Approximate values from a learned model (not calculations):

When CsGaSb2 (Cmme, orthorhombic) is calculated with ML-r2SCAN+rVV10, the vibrational free energy F_vib at T = 50 K is 17.1 meV per atom.

We ran ML-r2SCAN+rVV10 on SrCdGeSe4 (Ama2, orthorhombic) and found that its vibrational free energy F_vib at T = 50 K is 23.9 meV per atom.

We ran ML-DFT (r2SCAN) on LaGaO3 (R-3c, rhombohedral) and found that its vibrational free energy F_vib at T = 50 K is 58.1 meV per atom.

We ran ML-r2SCAN+U on La5Ta2O12 (C2) and found that its vibrational free energy F_vib at T = 50 K is 55.0 meV per atom.